Machine-learning estimates for known or invented materials (not calculations).

Task: estimate the ML-r²SCAN+rVV10 result for non-crystalline (Ta2O5)0.541(SiO2)0.361(La2O3)0.098 (remark: a learned potential made the glass).
Answer: density 6.4 g/cm³

Q: What does ML-r²SCAN+rVV10 give for non-crystalline Ge11As34Te12Se43 (at.%) (remark: a learned potential made the glass)?
A: The density is 4.6 g/cm³.

Task: estimate the ML-r²SCAN+rVV10 result for amorphous Ni46Ti32Si22 oxide (remark: a learned potential made the glass).
Answer: density 4.0 g/cm³

Task: estimate the ML-r²SCAN+rVV10 result for non-crystalline (Y2O3)0.72(Ta2O5)0.28 (remark: a learned potential made the glass).
Answer: density 6.3 g/cm³

Task: estimate the ML-r²SCAN+rVV10 result for non-crystalline Ba11Si25Te64 (at.%) (remark: a learned potential made the glass).
Answer: density 4.6 g/cm³

Task: estimate the ML-r²SCAN+rVV10 result for non-crystalline (In2O3)0.373(La2O3)0.214(SnO2)0.413 (remark: a learned potential made the glass).
Answer: density 6.6 g/cm³

Task: estimate the ML-r²SCAN+rVV10 result for non-crystalline Ga36Si13Se51 (at.%) (remark: a learned potential made the glass).
Answer: density 4.5 g/cm³

Q: What does ML-r2SCAN give for a-W80Mo7B13 (at.%) (remark: a learned potential made the glass)?
A: The density is 16.6 g/cm³.